1. melt-quenched amorphous Ge₀.₆₆Ta₀.₃₄O₂.₁₇: ML-r²SCAN with HSE06's shift (remark: a learned potential made the glass; this method failed a lab check) predicted Tauc gap 5.03 eV
2. amorphous Co66Ba34 oxynitride with 21% N: ML-r²SCAN with HSE06's shift (remark: a learned potential made the glass; this method failed a lab check) predicted Tauc gap 3.29 eV
3. melt-quenched amorphous Ga₀.₀₉Te₀.₉₁: ML-r²SCAN with HSE06's shift (remark: a learned potential made the glass; this method failed a lab check) predicted Tauc gap 0.54 eV
4. amorphous lanthanum silicon oxide (Si/(La+Si) = 0.17): ML-r²SCAN with HSE06's shift (remark: a learned potential made the glass; this method failed a lab check) predicted Tauc gap 5.23 eV
5. amorphous Hf96Nb4 oxide: ML-r²SCAN with HSE06's shift (remark: a learned potential made the glass; this method failed a lab check) predicted Tauc gap 4.79 eV
6. melt-quenched amorphous ZrSrAlLaOxNy (Zr:Sr:Al:La = 66:23:7:4, O:N = 62:38): ML-r²SCAN with HSE06's shift (remark: a learned potential made the glass; this method failed a lab check) predicted Tauc gap 3.32 eV
7. melt-quenched amorphous AlHfBOxNy (Al:Hf:B = 47:33:20, O:N = 50:50): ML-r²SCAN with HSE06's shift (remark: a learned potential made the glass; this method failed a lab check) predicted Tauc gap 3.92 eV
8. amorphous HfZnBiOx (Hf:Zn:Bi = 75:15:10): ML-r²SCAN with HSE06's shift (remark: a learned potential made the glass; this method failed a lab check) predicted Tauc gap 4.52 eV
9. melt-quenched amorphous AlYCaOxNy (Al:Y:Ca = 76:17:7, O:N = 94:6): ML-r²SCAN with HSE06's shift (remark: a learned potential made the glass; this method failed a lab check) predicted Tauc gap 5.26 eV
10. melt-quenched amorphous Si₀.₅₃Te₀.₄₇: ML-r²SCAN with HSE06's shift (remark: a learned potential made the glass; this method failed a lab check) predicted Tauc gap 1.11 eV
11. melt-quenched amorphous Si₀.₇₄Li₀.₂₆O₁.₆₁: ML-r²SCAN with HSE06's shift (remark: a learned potential made the glass; this method failed a lab check) predicted Tauc gap 7.02 eV
12. amorphous Hf50Mo22Zr15Si13 oxide: ML-r²SCAN with HSE06's shift (remark: a learned potential made the glass; this method failed a lab check) predicted Tauc gap 4.07 eV
13. melt-quenched amorphous Ga₀.₁₈Hf₀.₁₂Te₀.₅₈Se₀.₁₂: ML-r²SCAN with HSE06's shift (remark: a learned potential made the glass; this method failed a lab check) predicted Tauc gap 0.95 eV
14. melt-quenched amorphous Ti₀.₅Zr₀.₃₅Ba₀.₁₅O₁.₈₅: ML-r²SCAN with HSE06's shift (remark: a learned potential made the glass; this method failed a lab check) predicted Tauc gap 4.37 eV
15. melt-quenched amorphous Sn₀.₁₅Se₀.₅₁S₀.₃₄: ML-r²SCAN with HSE06's shift (remark: a learned potential made the glass; this method failed a lab check) predicted Tauc gap 1.47 eV
16. melt-quenched amorphous Ga₀.₂₃Ge₀.₁Te₀.₅₃Se₀.₁₄: ML-r²SCAN with HSE06's shift (remark: a learned potential made the glass; this method failed a lab check) predicted Tauc gap 0.80 eV